Machine-learning estimates, not calculations

Within surrogate HSE06, a nearest-neighbor pair of Te in place of one O atom and Ga at an In site in bixbyite In2O3 is found to have a charge-conserving binding energy for Ga_In(0) + Te_O(+2) → Ga_In–Te_O(+2) of 0.99 eV. The Ti vacancy directly beside a single Fe atom replacing Ti in anatase TiO2 was studied in ML-estimated HSE06, where its binding energy of the +1 complex equals 0.4 eV. The K_Al-Zn_Al pair in wurtzite AlN was studied in ML-HSE06 (remark: shallow levels aren't counted), where its transition level above valence band (+2/+1) equals 0.11 eV. The In_Zr-La_Zr complex in Hf0.5Zr0.5O2 in hafnia's polar orthorhombic form, with Hf and Zr in alternate (001) planes was studied in estimated HSE06, where its binding energy for E_F pinned at the host's own trapped hole's level equals 0.76 eV. Within estimated HSE06, the first-neighbour pair formed by a vacant Ca site and In occupying one Ca site in fluorite CaF2 (remark: shallow levels aren't counted) is found to have a thermodynamic -1/-3 level above the valence band of 8.47 eV. Within ML-HSE06, one Be atom in place of a host Al atom in the first coordination shell of C on the Al sublattice in α-Al2O3 (remark: shallow levels aren't counted) is found to have a transition level for +1/0 relative to the VBM of 1.28 eV. Within surrogate HSE06, Si on the Al sublattice and a single W atom replacing La side by side in rhombohedral LaAlO3 in R-3c (remark: shallow levels aren't counted) is found to have a transition level above valence band (+2/+1) of 4.01 eV. Sr(Si) diffusing via V(Si) carrying total charge -2 in 3C-SiC was studied in ML-predicted r2SCAN, where its migration enthalpy equals 4.31 eV. The C_Zr-S_O complex in monoclinic ZrO2 in P21/c was studied in ML-predicted HSE06, where its stabilization energy of the pair in C_Zr(-4) + S_O(0) → C_Zr–S_O(-4) equals 1.89 eV. Within ML-predicted r2SCAN, Cr migration by the interstitial mechanism in HfO2 in P21/c (monoclinic, charge +2) is found to have a migration enthalpy of 2.89 eV. Within ML-r2SCAN, interstitial sulfur diffusion in WSe2 in P63/mmc (bulk 2H, charge -2) is found to have a migration barrier of 1.48 eV. Within ML-predicted HSE06, the 1NN complex of a single P atom replacing Sn with a single F atom replacing O in litharge-type SnO is found to have a charge-conserving binding energy for F_O(+1) + P_Sn(+1) → F_O–P_Sn(+2) of 0.05 eV. Within surrogate HSE06, a F atom at an interstitial site beside a Si_In substitution in crystalline InGaZnO4, with Ga and Zn ordered in rows is found to have a binding energy (positive if they attract) (between neutral defects) of 2.64 eV. An extra, interstitial K atom beside interstitial H in zinc-blende AlAs was studied in ML-predicted HSE06, where its fixed-charge binding energy for H_i(-1) + K_i(+1) → H_i–K_i(0) equals 0.73 eV. Within ML-predicted HSE06, the 0 state of Ar_i in cuprite Cu2O is found to have a kinetic barrier to long-range diffusion of 0.56 eV. Si on Hf's site next to Ta on Hf's site in HfSiO4 in I41/amd was studied in surrogate HSE06 (remark: shallow levels aren't counted), where its transition level below conduction band (-1/-2) equals 1.72 eV.